{"formula": "Ti3Ta electrode on a-HfO2", "xc": "ML-DFT (r2SCAN)", "remark": "a learned potential made the glass", "rigid work of separation [J/m^2]": 4.05}
{"formula": "Ga3Pt electrode on a-Al2O3", "xc": "ML-DFT (r2SCAN)", "remark": "a learned potential made the glass", "rigid work of separation [J/m^2]": 0.78}
{"formula": "In3Pd electrode on a-Al2O3", "xc": "ML-DFT (r2SCAN)", "remark": "a learned potential made the glass", "rigid work of separation [J/m^2]": 0.41}
{"formula": "crystalline Os3Ru electrode on a-ZrO2", "xc": "ML-DFT (r2SCAN)", "remark": "a learned potential made the glass", "rigid work of separation [J/m^2]": 1.74}
{"formula": "GaW electrode on a-HfO2", "xc": "ML-DFT (r2SCAN)", "remark": "a learned potential made the glass", "rigid work of separation [J/m^2]": 0.92}
{"formula": "Cr3Ti electrode on a-ZrO2, with 2 interfacial O atoms per nm²", "xc": "ML-DFT (r2SCAN)", "remark": "a learned potential made the glass", "rigid work of separation [J/m^2]": 3.73}
{"formula": "crystalline CuIr on amorphous HfSiO4 with 7 O/nm² between them", "xc": "ML-DFT (r2SCAN)", "remark": "a learned potential made the glass", "rigid work of separation [J/m^2]": 1.10}
{"formula": "crystalline InMg electrode on a-ZrO2", "xc": "ML-DFT (r2SCAN)", "remark": "a learned potential made the glass", "rigid work of separation [J/m^2]": 1.82}
{"formula": "crystalline AgNi electrode on a-ZrO2", "xc": "ML-DFT (r2SCAN)", "remark": "a learned potential made the glass", "rigid work of separation [J/m^2]": 1.00}
{"formula": "crystalline Ti3HfC4 electrode on a-HfO2", "xc": "ML-DFT (r2SCAN)", "remark": "a learned potential made the glass", "rigid work of separation [J/m^2]": 1.82}
{"formula": "crystalline AgZr electrode on a-ZrO2, with 4.5 interfacial O atoms per nm²", "xc": "ML-DFT (r2SCAN)", "remark": "a learned potential made the glass", "rigid work of separation [J/m^2]": 3.96}
{"formula": "largely disordered MgTa electrode on a-HfO2, with 2 interfacial O atoms per nm²", "xc": "ML-DFT (r2SCAN)", "remark": "a learned potential made the glass", "rigid work of separation [J/m^2]": 3.28}